The numbers that follow are not calculations or measurements: all are machine-learned estimates of what the specified method would give. Some random noise has been added.

With the ML-predicted r²SCAN+rVV10 functional, the interfacial work of separation (both surfaces relaxed, impurity retained by the one that binds it more strongly) for Cu(111) on NiGe(011) with O at 4.2 atoms per nm² trapped beneath the film (remark: this method has passed no lab check, and failed one on pairs that react) works out to 2.0 J/m².
The ML-predicted DFT (r2SCAN) result for the interfacial work of separation (both surfaces relaxed, impurity retained by the one that binds it more strongly) of the Cr(110)/VC(110) stack with N impurities at 1.2e15 cm⁻² between the layers (remark: not checked against measurements) is 3.1 J/m².
Modelling the defect in diamond cubic Si made by adding Cr at an interstitial site to a single Mg2V defect (remark: all defects neutral) with ML-predicted hybrid DFT (HSE06), one finds that the interstitial-to-cluster binding energy is about 2.6 eV.
The ML-predicted DFT (r2SCAN) dopant segregation energy (positive if the dopant prefers the semiconductor interior to every interface site) for an interstitial Na atom at the interface between Tm₀.₉Zn₀.₁O₁.₄₅ and Ge(100) (remark: an idealized interface; a learned potential made the glass) is -3.2 eV.
Turning to the interface between Re(0001) and NbN(001) containing 4.1e14 atoms/cm² of B (remark: not checked against measurements), the ML-predicted DFT (r2SCAN) impurity-modified work of separation amounts to about 3.35 J/m².
ML-predicted hybrid DFT (HSE06) pairing energy (neutral pair from neutral constituents, positive if bound) for Zr(Ge)–Ga(Ge) in zincblende SiGe (F-43m, an ordered alloy): 0.6 eV.
The entry for a nearest-neighbor Liᵢ–H_Ge pair in zinc-blende Si₀.₅Ge₀.₅ (F4̄3m, no. 216, an ordered alloy) records the ML-predicted hybrid DFT (HSE06) binding energy (positive if they attract) (between neutral defects) as 1.5 eV.
For the cobalt–palladium complex (Co$_{\mathrm{Ge}}$–Pd$_{\mathrm{Ge}}$) in germanium, the binding energy (positive if they attract) (between neutral defects) at the ML-predicted hybrid DFT (HSE06) level of theory is 0.0 eV.
At the ML-predicted hybrid DFT (HSE06) level, the pair binding energy (neutral pair from neutral constituents, energy released on pairing) for a nearest-neighbor B_Si–W_Si pair in zinc-blende SiGe (ordered alloy) is -0.1 eV.
If you need the binding energy Eb for neutral defects (energy released on pairing) for the hydrogen-phosphorus pair (H_i–P_Si) in zinc blende Si0.5Ge0.5 (ordered mixed crystal), ML-predicted hybrid DFT (HSE06) gives 1.1 eV.
In the case of a film of Ru(0001) on Ta₂O₅(100) with Si at 2.5 atoms per nm² at the interface (remark: not checked against measurements), the separation energy per unit area (after relaxation, impurity kept on the side that minimizes the energy) from ML-predicted DFT (r2SCAN) is about 0.6 J/m².
The ML-predicted hybrid DFT (HSE06) result for the binding energy for neutral defects (positive if bound) of the lanthanum-titanium pair (La_{Ge}–Ti_{i}) in α-Ge is about 2.6 eV.
For interstitial Al next to interstitial Pd in zinc-blende ZnS (F-43m), ML-predicted hybrid DFT (HSE06) gives the pair binding energy (neutral pair from neutral constituents, positive if bound) as 2.07 eV.
The entry for an interface holding 1/4 ML of S between Cd(0001) and zinc blende-structured SiC(110) (remark: not checked against measurements) records the ML-predicted DFT (r2SCAN) work of adhesion (energy per area to part the interface into relaxed surfaces, leaving the impurity where the energy is lower) as 0.89 J/m².
Checked the ML-predicted r²SCAN+rVV10 relaxed adhesion energy (work per area to split the interface, minimized over which surface keeps the impurity) for the interface between K(110) and LaB₆(111) containing P at a coverage of 4.00 ML (remark: this method has passed no lab check, and failed one on pairs that react) and got 1.0 J/m².
The ML-predicted hybrid DFT (HSE06) result for the neutral-pair binding energy (positive when the pair is more stable than its separate neutral parts) of the 1NN complex of C substituting for Se with Bi at a site normally held by Se in 1L MoSe₂ is about 1.3 eV.
With exchange and correlation described by ML-predicted DFT (r2SCAN), the segregation energy (energy change on moving the dopant from inside the semiconductor to its most stable interface site) for Sb at a site normally held by Si located at the Si(100)/ScB₁₂ boundary (remark: an idealized interface) is -0.9 eV.
Using ML-predicted DFT (r2SCAN), we find that the work of separation (relaxed separated slabs minus the joined interface, per unit area, with the impurity on its preferred side) for a film of In(101) on tungsten carbide-structured TaN(101̄0) with N at a coverage of 1.06 ML at the interface (remark: not checked against measurements) is 0.49 J/m².
